# Output of a DFT surrogate

Calculations on Rb2SnTeS2 (space group C2/m) with ML-r2SCAN with spin–orbit coupling yield a magnitude of the valence-band spin splitting of 0.00 meV.
With ML-r2SCAN with spin–orbit coupling, we obtain for SrCa2(AlO3)2 (space group P-3, #147) a magnitude of the valence-band spin splitting of 0.00 meV.
With ML-r2SCAN with spin–orbit coupling, we obtain for CuPtO2 (space group P2/m, #10) a magnitude of the valence-band spin splitting of 0.00 meV.
With ML-r2SCAN with spin–orbit coupling, we obtain for AlF3 (space group Pnma) a magnitude of the valence-band spin splitting of 0.00 meV.
Calculations on calcium hexafluoroarsenate (Ca(AsF6)2) (space group P1, #1) with ML-r2SCAN with spin–orbit coupling yield a magnitude of the valence-band spin splitting of 0.20 meV.
With ML-r2SCAN with spin–orbit coupling, we obtain for NaTaI6 (space group Pmma, #51) a magnitude of the valence-band spin splitting of 0.00 meV.
With ML-r2SCAN with spin–orbit coupling, we obtain for (NH4)2Si7O15 (space group C2/c, #15) a magnitude of the valence-band spin splitting of 0.00 meV.
With ML-r2SCAN with spin–orbit coupling, we obtain for Li4TaN3 (space group Ibca, #73) a magnitude of the valence-band spin splitting of 0.00 meV.
With ML-r2SCAN with spin–orbit coupling, we obtain for La2GaAlO6 (space group R-3) a magnitude of the valence-band spin splitting of 0.00 meV.
Calculations on Sr4AsCl5 (space group C2/m, #12) with ML-r2SCAN with spin–orbit coupling yield a magnitude of the valence-band spin splitting of 0.00 meV.
Calculations on MgMn2S3 (space group Cmc2_1, #36) with ML-r2SCAN with spin–orbit coupling yield a magnitude of the valence-band spin splitting of 0.07 meV.
With ML-r2SCAN with spin–orbit coupling, we obtain for SrCaMg4Cr2N8 (space group P2_1, #4) a magnitude of the valence-band spin splitting of 0.06 meV.
Calculations on Sr2AgAsO6 (space group P21/c) with ML-r2SCAN with spin–orbit coupling yield a magnitude of the valence-band spin splitting of 0.00 meV.
With ML-r2SCAN with spin–orbit coupling, we obtain for RbNaAl2Te4 (space group C2/c, #15) a magnitude of the valence-band spin splitting of 0.00 meV.
Calculations on K2CaBr4 (space group I4/mmm, #139) with ML-r2SCAN with spin–orbit coupling yield a magnitude of the valence-band spin splitting of 0.00 meV.
With ML-r2SCAN with spin–orbit coupling, we obtain for HgLa2Te4 (space group Pnma, #62) a magnitude of the valence-band spin splitting of 0.00 meV.
Calculations on RbLi2As (space group Pmmn, #59) with ML-r2SCAN with spin–orbit coupling yield a magnitude of the valence-band spin splitting of 0.00 meV.
Calculations on C14H8Cl4 (space group P2_1/c, #14) with ML-r2SCAN with spin–orbit coupling yield a magnitude of the valence-band spin splitting of 0.00 meV.
Calculations on Tl2PbGeO4 (space group Pmmn) with ML-r2SCAN with spin–orbit coupling yield a magnitude of the valence-band spin splitting of 0.00 meV.
With ML-r2SCAN with spin–orbit coupling, we obtain for C10H17Ni3O6 (space group P-1) a magnitude of the valence-band spin splitting of 0.00 meV.
Calculations on K2GeCl2F2 (space group Fdd2, #43) with ML-r2SCAN with spin–orbit coupling yield a magnitude of the valence-band spin splitting of 0.10 meV.
Calculations on lanthana (La2O3) (space group P6_3/mmc, #194) with ML-r2SCAN with spin–orbit coupling yield a magnitude of the valence-band spin splitting of 0.00 meV.
Calculations on Rb2KInCl4 (space group P2/m) with ML-r2SCAN with spin–orbit coupling yield a magnitude of the valence-band spin splitting of 0.00 meV.
Calculations on As9H27Ge4 (space group R-3, #148) with ML-r2SCAN with spin–orbit coupling yield a magnitude of the valence-band spin splitting of 0.00 meV.